Machine-learning estimates, not calculations

compound	space group	system	theory	migration barrier [eV]
Al2O3	C2/m	Bi diffusing interstitially, θ-phase, singly negative	estimated r2SCAN	0.64